Surrogate-model predictions

ML-estimated r²SCAN+rVV10 gives the P6/mmm YCu₅(0001)/I4/mmm MoSi₂(101) interface a W_sep of 3.56 J m-2.